{"formula": "tetragonal Rb2TiTe5", "sg": "I4/mcm", "xc": "ML-r²SCAN+rVV10", "G [GPa]": 12.1}
{"formula": "monoclinic Sr3Ag8Zn3", "sg": "C2/m", "xc": "ML-r2SCAN", "bulk modulus B [GPa]": 58}
{"formula": "Cu22OTe16", "sg": "Cm", "xc": "ML-r2SCAN", "enthalpy of formation [eV per atom]": -0.09}
{"formula": "Ru4Si3(010) deposited on Cu2HgGeS4(110)", "xc": "ML-r²SCAN+rVV10 with HSE06 band edges", "remark": "this method failed a lab check", "electron barrier height [eV]": 0.31}
{"formula": "monoclinic Zn2TeSe", "sg": "Cm", "case": "Te-site vacancy, at the chemical potential limit most favorable to the defect", "xc": "ML-r²SCAN with HSE06 band edges", "remark": "further charges may be stable", "energy of defect formation with the Fermi level at the gap centre [eV]": 2.29}
{"formula": "KPaF6", "sg": "R-3m", "xc": "ML-r2SCAN", "predicted bandgap energy [eV]": 4.88}
{"formula": "rhombohedral Mg5SeS4", "sg": "R3m", "xc": "ML-r2SCAN", "bulk modulus B [GPa]": 58}
{"formula": "orthorhombic Ti3Fe7Ni2Pd5", "sg": "Pbam", "xc": "ML-HSE06", "predicted bandgap energy [eV]": 0.00}
{"formula": "trigonal Sc2CoAgSn2(11-21)", "sg": "P3m1", "xc": "ML-r2SCAN", "work function [eV]": 4.02}
{"formula": "non-crystalline Zn0.45In0.39Hf0.16O1.355", "xc": "ML-r2SCAN", "remark": "a learned potential made the glass", "static relative permittivity": 16.0}
{"formula": "Ca3(PO4)2", "sg": "P21/c", "case": "(11-1) surface", "xc": "ML-r2SCAN", "E_surf [J/m2]": 0.66}
{"formula": "non-crystalline S67Sb17Se16", "xc": "ML-r²SCAN+rVV10", "remark": "a learned potential made the glass", "formation energy per atom [eV per atom]": 0.01}
{"formula": "rhombohedral Ni3Se2(10-11)", "sg": "R32", "xc": "an ML model of the study of adsorption in HSE06+D4 (starting from r²SCAN's structures)", "energy change on hydrogen adsorption using the HSE06 hybrid functional with Grimme's D4 dispersion [eV]": 0.12}
{"formula": "Co6Pd5Ru4Rh4Au6", "sg": "Amm2", "xc": "ML-r2SCAN", "predicted bandgap energy [eV]": 0.00}
{"formula": "trigonal Mg11ScVCr2S16(11-20)", "sg": "P3m1", "xc": "ML-r2SCAN", "E_surf [J/m2]": 0.80}
{"formula": "monolayer Bi2Se3 on ZrC(100)", "xc": "ML-r²SCAN+rVV10 with HSE06 band edges", "remark": "this method failed a lab check", "electron barrier height [eV]": -0.85}
{"formula": "hexagonal YPt4In4(10-12)", "sg": "P63/mmc", "xc": "ML-r2SCAN", "work function [eV]": 4.11}
{"formula": "Sr(111) on a rutile-type MgF2(101) substrate", "xc": "ML-r²SCAN+rVV10", "remark": "this method failed a lab check", "work of separation W_sep [J/m2]": 0.67}
{"formula": "non-crystalline ZrScOxNy (Zr:Sc = 63:37, O:N = 61:39)", "xc": "ML-r²SCAN+rVV10", "remark": "a learned potential made the glass", "formation energy per atom [eV per atom]": -2.89}
{"formula": "Bi2Ru2O7(111)/TmTl(111) interface", "xc": "ML-r²SCAN+rVV10", "remark": "this method failed a lab check", "work of separation W_sep [J/m2]": 4.32}
{"formula": "GaAs/In0.5625Ga0.4375As, (110) orientation, at the in-plane lattice constant of InAs", "xc": "ML-HSE06 + SOC", "remark": "this method failed a lab check", "conduction band offset (In0.5625Ga0.4375As relative to GaAs) [eV]": -0.03}
{"formula": "orthorhombic K2Be3SiAs4", "sg": "C222", "case": "neutral Si-site vacancy, Si-rich", "xc": "ML-r2SCAN", "ΔE_f [eV]": 1.91}
{"formula": "orthorhombic LiVO2(SO4)", "sg": "Pbcm", "xc": "ML-r2SCAN", "hole mass [m_e]": 5.1}
{"formula": "orthorhombic La3Y2Si5", "sg": "Pnma", "xc": "ML-r2SCAN", "plasma energy [eV]": 1.83}